Surrogate-model predictions

Formula	Method	Remark	W_sep [J/m^2]
InTe(100)/MgTiO₃(0001) interface	ML-estimated r2SCAN+rVV10	this method failed a lab check: work of separation	0.6
Al(001) coating on scheelite-structured CaMoO₄(112)	ML-estimated r2SCAN+rVV10	this method failed a lab check: a work of adhesion's change between two substrates	0.7
P-3m1 TiTe2(0001) on P63/mmc Ti2AlN(0001)	ML-estimated r2SCAN+rVV10	-	2.2
Ti₅Se₄(110)/CuCrO₂(1-102) interface	ML-estimated r2SCAN+rVV10	this method failed a lab check: work of separation	0.9